Surrogate-model predictions

Within estimated HSE06 hybrid DFT, N$_{O}$-F$_{i}$ in theta-alumina is found to have a binding energy (positive if they attract) (N_O(+1) + F_i(0) → N_O–F_i(+1)) of 2.08 eV.

Within ML-predicted HSE06 hybrid DFT, N$_{Si}$-F$_{i}$ in 4H-silicon carbide is found to have a binding energy (positive if they attract) (Fermi level at the valence band's top) of 0.79 eV.

Within ML-predicted HSE06 hybrid DFT, Al$_{Si}$-Li$_{i}$ in α-quartz silica is found to have a binding energy (positive if they attract) (Al_Si(0) + Li_i(+1) → Al_Si–Li_i(+1)) of 0.27 eV.

Li on Sc's site next to N on O's site in cubic Sc2O3 (Ia-3) was studied in ML-HSE06 hybrid DFT, where its binding energy (positive if they attract) (between neutral defects) equals 3.45 eV.

Within ML-HSE06 hybrid DFT, B$_{Hf}$-Cd$_{Hf}$ in monoclinic hafnium oxide (P2$_1$/c, #14) is found to have a binding energy (positive if they attract) (between neutral defects) of 1.32 eV.

Within estimated HSE06 hybrid DFT, In$_{Hf}$-H$_{i}$ in monoclinic HfZrO$_4$ (HZO) (Pc, #7) (ordered alloy) is found to have a binding energy (positive if they attract) (In_Hf(-1) + H_i(+1) → In_Hf–H_i(0)) of 0.38 eV.

Within ML-estimated HSE06 hybrid DFT, Mo on Zn's site next to Ta on Zn's site in zinc-blende ZnSe (F-43m) is found to have a binding energy (positive if they attract) (Mo_Zn(0) + Ta_Zn(0) → Mo_Zn–Ta_Zn(0)) of 0.51 eV.

Within ML-estimated HSE06 hybrid DFT, Pt on C's site next to Sn on C's site in C (Fd-3m) is found to have a binding energy (positive if they attract) (Pt_C(+2) + Sn_C(0) → Pt_C–Sn_C(+2)) of 1.28 eV.

Within ML-estimated HSE06 hybrid DFT, La$_{B}$-O$_{i}$ in cubic boron arsenide is found to have a binding energy (positive if they attract) (Fermi level at the valence band's top) of 0.43 eV.

C on Si's site next to P on Si's site in diamond cubic Si (Fd-3m) was studied in estimated HSE06 hybrid DFT, where its binding energy (positive if they attract) (Fermi level at the conduction band's bottom) equals 0.17 eV.

Within ML-HSE06 hybrid DFT, Na$_{Ga}$-Si$_{Ga}$ in β-gallium oxide is found to have a binding energy (positive if they attract) (Fermi level at the host's own trapped hole's level) of 0.09 eV.

Within ML-estimated HSE06 hybrid DFT, H$_{i}$-N$_{i}$ in molybdenite (molybdenum disulfide) (P6$_3$/mmc, #194) is found to have a binding energy (positive if they attract) (Fermi level at mid-gap) of 2.1 eV.

Sc$_{Zn}$-Li$_{i}$ in ZnO (zinc oxide) was studied in surrogate HSE06 hybrid DFT, where its binding energy (positive if they attract) (between neutral defects) equals -0.5 eV.

Within ML-estimated HSE06 hybrid DFT, Cd$_{In}$-V$_{O}$ in monoclinic InGaZnO$_4$ (IGZO) (P2/m, #10) (ordered alloy) is found to have a binding energy (positive if they attract) (Cd_In(-1) + v_O(0) → Cd_In–v_O(-1)) of 0.34 eV.

S$_{Ge}$-V$_{Ge}$ in zinc-blende SiGe (ordered alloy) was studied in ML-HSE06 hybrid DFT, where its binding energy (positive if they attract) (S_Ge(+1) + v_Ge(-1) → S_Ge–v_Ge(0)) equals 1.75 eV.

La on Si's site next to a vacancy of Si in beta-Si3N4 (P63/m) was studied in ML-HSE06 hybrid DFT, where its binding energy (positive if they attract) (between neutral defects) equals 3.19 eV.

Ge on In's site next to Mg on Ga's site in CuAu-I ordered InGaAs2 (P-4m2) (an ordered alloy) was studied in ML-predicted HSE06 hybrid DFT, where its binding energy (positive if they attract) (Fermi level at mid-gap) equals 0.33 eV.

Within ML-estimated HSE06 hybrid DFT, B on Ge's site next to Ti on Ge's site in diamond-cubic Ge (Fd-3m) is found to have a binding energy (positive if they attract) (B_Ge(-1) + Ti_Ge(0) → B_Ge–Ti_Ge(-1)) of 0.1 eV.

La on Ga's site next to interstitial H in wurtzite GaN (P63mc) was studied in surrogate HSE06 hybrid DFT, where its binding energy (positive if they attract) (between neutral defects) equals 0.66 eV.

Sc$_{Al}$-Sn$_{Al}$ in AlN (aluminum nitride) was studied in ML-estimated HSE06 hybrid DFT, where its binding energy (positive if they attract) (Sc_Al(0) + Sn_Al(+1) → Sc_Al–Sn_Al(+1)) equals -0.02 eV.

Within surrogate HSE06 hybrid DFT, Ga$_{In}$-Li$_{In}$ in bixbyite indium oxide is found to have a binding energy (positive if they attract) (Ga_In(0) + Li_In(+1) → Ga_In–Li_In(+1)) of 0.41 eV.

Al$_{Ti}$-Si$_{Ti}$ in anatase titanium dioxide was studied in surrogate HSE06 hybrid DFT, where its binding energy (positive if they attract) (Fermi level at the conduction band's bottom) equals 0.19 eV.

Within ML-HSE06 hybrid DFT, N on S's site next to Se on S's site in 2H-WS2 (P63/mmc) is found to have a binding energy (positive if they attract) (Fermi level at mid-gap) of 0.04 eV.

Within ML-HSE06 hybrid DFT, S$_{As}$-F$_{i}$ in GaAs (gallium arsenide) is found to have a binding energy (positive if they attract) (S_As(+1) + F_i(-1) → S_As–F_i(0)) of 0.54 eV.